Estimates, from a fitted model

For each compound: ML-estimated heat of formation [eV/atom]; ML-estimated highest optical phonon frequency [meV]; ML-estimated shear modulus [GPa]
AgAlH2CO5 -1.67 374 27.1
Fe3W 0.04 36.9 114
Li$_{5}$Ru$_{2}$ 0.08 53.7 17.4
Cd$_{10}$Zr$_{7}$ -0.21 24.4 42.3
YMgAu -0.69 29.0 23.8
Co$_{4}$Ge$_{3}$ -0.20 41.0 74
La$_{5}$P$_{3}$ -1.34 31.2 34.4
InAsO$_{4}$ (indium orthoarsenate) -1.69 119 45.1
Lu5Ga3 -0.60 23.4 37.1
Nd$_{2}$Re$_{4}$O$_{11}$ (C2/c) -2.32 92.5 72
CGaMo -0.13 87.7 106
BiB(SbO4)2 -1.76 140 50
NaK$_{2}$N$_{2}$ClO$_{10}$ -0.91 197 10.8
Ag$_{5}$Lu -0.18 23.1 32.3
rhombohedral PrOF -4.15 54.2 59
ZrAu$_{2}$ -0.62 21.7 45.9